Output of a DFT surrogate for real and hypothetical materials (not simulated directly)

Nb3O10Ta2 (space group No. 189) / ML-r2SCAN+rVV10 (remark: without LO-TO splitting) / highest Γ-point phonon frequency: 805 cm⁻¹
F5FeHg (space group No. 176) / ML-r2SCAN+U (remark: without LO-TO splitting) / highest Γ-point phonon frequency: 572 cm⁻¹
Mn2O6WZn (space group No. 146) / ML-r2SCAN+U (remark: without LO-TO splitting) / highest Γ-point phonon frequency: 797 cm⁻¹
Sr2Nb4O7 (space group R3m) / ML-r²SCAN (remark: without LO-TO splitting) / highest Γ-point phonon frequency: 688 cm⁻¹